compound, space group, method, estimated energy band gap [eV]
orthorhombic Pd₂Sn₂B, Immm, ML-r²SCAN, 0.00
trigonal Ti₂GaLiSe₆, P3̄1m, ML-r²SCAN, 0.16
CaScNb2N5, Cm, ML-r²SCAN, 1.11
monoclinic Tl₂FeY₆, C2/m, ML-r²SCAN, 0.00